Estimated by a model fitted to DFT

wurtzite AlN, Mo in place of one Al atom paired with substitutional Sc on the Al sublattice | ML-predicted HSE06 | energy gain upon Mo_Al(-1) + Sc_Al(0) → Mo_Al–Sc_Al(-1) 0.34 eV
4H-SiC, C on the Si sublattice next to Au occupying one Si site | ML-estimated HSE06 | binding energy (positive if they attract) (Au_Si(-2) + C_Si(0) → Au_Si–C_Si(-2)) 0.33 eV